Compound, Theory, Mass density [g/cm^3]
melt-quenched amorphous Si24.4Ti12.6O40.9N22, an ML model of a learned potential, 3.07